Task: estimate the ML-r2SCAN+rVV10 with HSE06 band edges result for a film of Ag(111) [Fm$\bar{3}$m] on AgGaTe$_2$(101) [I$\bar{4}$2d] (remark: this method failed a lab check).
Answer: electron barrier 0.51 eV

Task: estimate the ML-r2SCAN+rVV10 with HSE06 band edges result for a film of Cu$_3$Al(100) [Pmmn] on BN(111)A [F$\bar{4}$3m], lattice match 3 (remark: this method failed a lab check).
Answer: electron barrier 3.26 eV

Q: What does ML-r2SCAN+rVV10 with HSE06 band edges give for P42/mnm RuO2(110) on C2/c Y2SiO5(11-1), fit 2 (remark: this method failed a lab check)?
A: The electron barrier is 4.32 eV.

Q: What does ML-r2SCAN+rVV10 with HSE06 band edges give for a film of IrO$_2$(100) [P4$_2$/mnm] on Bi$_2$O$_2$Se(101) [I4/mmm] (remark: this method failed a lab check)?
A: The electron barrier is -0.02 eV.